| Formula | Space group | Functional | Bulk modulus −V(∂P/∂V) [GPa] |
|---|---|---|---|
| Ca2Ta2O7 | Cmcm | ML-r2SCAN meta-GGA | 150 |